Estimates for ideal, clean interfaces

* YF3(010) with a CuAlTe2(001) overlayer: ML-estimated r²SCAN+rVV10 work of interfacial separation 0.21 J/m²
* ZnF2(110) with a Pt2Si3(0001) overlayer: ML-estimated r²SCAN+rVV10 (remark: this method failed a lab check: work of separation) work of interfacial separation 0.97 J/m²
* I41md NbP(101) on F-43m GaAs(110): ML-estimated r²SCAN+rVV10 (remark: this method failed a lab check: work of separation) work of interfacial separation 1.45 J/m²
* Na2Se(111) with a ThTe(111) overlayer: ML-estimated r²SCAN+rVV10 (remark: this method failed a lab check: work of separation) work of interfacial separation 0.62 J/m²
* Pt2Si(101) with an YRh2(111) overlayer: ML-estimated r²SCAN+rVV10 work of interfacial separation 3.36 J/m²
* BaSnO3(100) with an AuI(001) overlayer: ML-estimated r²SCAN+rVV10 work of interfacial separation 0.49 J/m²
* CaZrO3(010) with a Pb2ZrTiO6(110) [perovskite (100)] overlayer: ML-estimated r²SCAN+rVV10 work of interfacial separation 2.91 J/m²
* I41/amd MoB(001) on Pm-3m ZrRu(111): ML-estimated r²SCAN+rVV10 work of interfacial separation 4.56 J/m²
* TbMg(110) with a VRh3(110) overlayer: ML-estimated r²SCAN+rVV10 work of interfacial separation 4.22 J/m²
* WS2(0001) with a NdSb(100) overlayer: ML-estimated r²SCAN+rVV10 (remark: this method failed a lab check: work of separation) work of interfacial separation 0.36 J/m²
* TlBiTe2(10-14) with a TiIr3(110) overlayer: ML-estimated r²SCAN+rVV10 (remark: this method failed a lab check: work of separation) work of interfacial separation 2.73 J/m²
* Ho(10-10) with a 1T'-MoTe2(001) overlayer: ML-estimated r²SCAN+rVV10 work of interfacial separation 1.67 J/m²
* LaTe(100) with a HfH2(101) overlayer: ML-estimated r²SCAN+rVV10 work of interfacial separation 1.02 J/m²
* VTc(111) with an YGa2(10-11) overlayer: ML-estimated r²SCAN+rVV10 work of interfacial separation 3.41 J/m²
* In(110) with a Hf3Ge2(100) overlayer: ML-estimated r²SCAN+rVV10 work of interfacial separation 2.33 J/m²
* CaCd2As2(0001) with a CdBr2(0001) overlayer: ML-estimated r²SCAN+rVV10 work of interfacial separation 0.27 J/m²
* P63/mmc PdTe(10-10) on Fm-3m Ni(100): ML-estimated r²SCAN+rVV10 work of interfacial separation 2.48 J/m²
* HoTl(100) with a Sr(0001) overlayer: ML-estimated r²SCAN+rVV10 work of interfacial separation 1.68 J/m²
* Pnna BiTaO4(010) on Fd-3m Mg2GeO4(111): ML-estimated r²SCAN+rVV10 work of interfacial separation 1.97 J/m²
* Pm-3m CuAu3(100) on Pm-3m CoGa(110): ML-estimated r²SCAN+rVV10 work of interfacial separation 2.91 J/m²
* ThNi2(10-11) with a Hf3Ge2(110) overlayer: ML-estimated r²SCAN+rVV10 work of interfacial separation 3.52 J/m²
* CaMg2N2(0001) with a TmTl(111) overlayer: ML-estimated r²SCAN+rVV10 (remark: this method failed a lab check: work of separation) work of interfacial separation 1.29 J/m²
* NbAs2(10-1) with a LaPb3(111) overlayer: ML-estimated r²SCAN+rVV10 work of interfacial separation 1.23 J/m²
* Sn(100)–Zr-terminated ZrB2(0001) (aluminium diboride type) interface: ML-estimated r²SCAN+rVV10 (remark: this method has passed no lab check, and failed one on pairs that react) work of separation (WoS) 3.28 J/m²